Surrogate-model predictions

With ML-DFT (r2SCAN), we obtain for ZrGa3Ag4Sn3Au3 (space group P1) a ħω_p of 4.21 eV. Calculations on Sr3Y4S8 (strontium yttrium sulfide) (space group C2/m) with ML-r2SCAN+rVV10 yield a ħω_p of 3.39 eV. Calculations on Zr3MoRuGa (space group P3m1) with ML-DFT (r2SCAN) yield a ħω_p of 3.56 eV. With ML-DFT (r2SCAN), we obtain for HfZrTa2B4 (hafnium zirconium tantalum boride) (space group Pmm2) a ħω_p of 4.08 eV.